Estimates for ideal, clean interfaces

Within estimated r2SCAN+rVV10, tetragonal yttrium disilicide (001) on top of chromium aluminum carbide (0001) is found to have a W$_{sep}$ of 4.14 J/m2.

diyttrium carbide (10$\bar{1}$4) on top of lanthanum oxytelluride (102) was studied in estimated r2SCAN+rVV10 (remark: this method failed a lab check: work of separation), where its W$_{sep}$ equals 1.06 J/m2.

C2/m Ni3Sn4(001) on Fm-3m NaBr(110) was studied in estimated r2SCAN+rVV10 (remark: this method failed a lab check: work of separation), where its W$_{sep}$ equals 0.45 J/m2.

Fm-3m Au(100) on Pnma Cs2S(100) was studied in estimated r2SCAN+rVV10 (remark: this method failed a lab check: work of separation), where its W$_{sep}$ equals 0.54 J/m2.

Within estimated r2SCAN+rVV10, molybdenum mononitride (10$\bar{1}$0) on top of NdPt$_{2}$(100) is found to have a W$_{sep}$ of 3.42 J/m2.

Within estimated r2SCAN+rVV10, YAg(110) on top of Ba$_{2}$OTe(001) (remark: this method failed a lab check: work of separation) is found to have a W$_{sep}$ of 0.65 J/m2.

titanium digermanide (111) on top of nickel monosilicide (001) was studied in estimated r2SCAN+rVV10, where its W$_{sep}$ equals 2.22 J/m2.

R-3c IrF3(01-12) on C2/c Nb2O5(100) was studied in estimated r2SCAN+rVV10, where its W$_{sep}$ equals 1.57 J/m2.

YbIn(111) on top of InGaN$_{2}$(100) [wurtzite (11-20)] was studied in estimated r2SCAN+rVV10 (remark: this method failed a lab check: work of separation), where its W$_{sep}$ equals 2.14 J/m2.

lanthanum(001)/thorium dioxide (111) was studied in estimated r2SCAN+rVV10 (remark: this method failed a lab check: a work of adhesion's change between two substrates), where its W$_{sep}$ equals 1.28 J/m2.

molybdenum diphosphide (010) on top of ZrRu(100) was studied in estimated r2SCAN+rVV10, where its W$_{sep}$ equals 3.96 J/m2.

Within estimated r2SCAN+rVV10, Mn$_{2}$Au(001) on top of PtCoO$_{2}$(0001) is found to have a W$_{sep}$ of 5.43 J/m2.

cadmium oxide (100) on top of Sr$_{2}$ZnN$_{2}$(001) was studied in estimated r2SCAN+rVV10, where its W$_{sep}$ equals 1.06 J/m2.

Within estimated r2SCAN+rVV10, iridium(110) on top of orthorhombic strontium zirconate (001) (remark: this method failed a lab check: work of separation) is found to have a W$_{sep}$ of 2.1 J/m2.

Within estimated r2SCAN+rVV10, Be(0001) on BaSO4(100) (baryte structure) (remark: this method failed a lab check: a work of adhesion's change between two substrates) is found to have a W$_{sep}$ of 0.54 J/m2.

molybdenum diphosphide (010) on top of tantalum monoboride (010) was studied in estimated r2SCAN+rVV10, where its W$_{sep}$ equals 3.79 J/m2.

Fm-3m Pd(100) on I-42d AgInSe2(101) was studied in estimated r2SCAN+rVV10 (remark: this method failed a lab check: work of separation), where its W$_{sep}$ equals 2.15 J/m2.

ErMg(111) on top of MnIr(101) was studied in estimated r2SCAN+rVV10, where its W$_{sep}$ equals 3.28 J/m2.

Within estimated r2SCAN+rVV10, platinum monogermanide (001) on top of Zr$_{5}$Te$_{6}$(10$\bar{1}$0) is found to have a W$_{sep}$ of 1.2 J/m2.

Within estimated r2SCAN+rVV10, ruthenium aluminide (110)/osmium dioxide (110) (remark: this method has passed no lab check, and failed one on pairs that react) is found to have a W$_{sep}$ of 2.78 J/m2.

Within estimated r2SCAN+rVV10, LaZn(100) on top of YbHg(100) is found to have a W$_{sep}$ of 2.49 J/m2.

Within estimated r2SCAN+rVV10, Fm-3m BaO(100) on P31c Si3N4(10-10) is found to have a W$_{sep}$ of 2.55 J/m2.

Fm-3m Cu(111) on C2/m BiSe2(100) was studied in estimated r2SCAN+rVV10 (remark: this method failed a lab check: work of separation), where its W$_{sep}$ equals 1.67 J/m2.

Within estimated r2SCAN+rVV10, cobalt(0001)/molybdenum diboride (10$\bar{1}$4) (remark: this method has passed no lab check, and failed one on pairs that react) is found to have a W$_{sep}$ of 3.96 J/m2.

hafnium carbide (100) on top of V$_{8}$N(100) was studied in estimated r2SCAN+rVV10, where its W$_{sep}$ equals 4.02 J/m2.

iron rhodium (100) on top of tetragonal germanium dioxide (100) was studied in estimated r2SCAN+rVV10 (remark: this method failed a lab check: work of separation), where its W$_{sep}$ equals 3.1 J/m2.

Within estimated r2SCAN+rVV10, Pm-3m ThTe(110) on Fm-3m Au(111) is found to have a W$_{sep}$ of 2.25 J/m2.

Within estimated r2SCAN+rVV10, iridium(110) on top of Th$_{2}$N$_{2}$Te(102) (remark: this method failed a lab check: work of separation) is found to have a W$_{sep}$ of 2.26 J/m2.

Within estimated r2SCAN+rVV10, HfRu(100) on top of sodium(100) is found to have a W$_{sep}$ of 1.6 J/m2.

Within estimated r2SCAN+rVV10, Pm-3m HoMg(100) on R-3m KErS2(10-11) (remark: this method failed a lab check: work of separation) is found to have a W$_{sep}$ of 1.02 J/m2.

Pm-3n V3Ge(110) on C2/m TiO(20-1) was studied in estimated r2SCAN+rVV10, where its W$_{sep}$ equals 3.37 J/m2.

Within estimated r2SCAN+rVV10, SrPd$_{5}$(0001) on top of copper monotelluride (001) is found to have a W$_{sep}$ of 1.58 J/m2.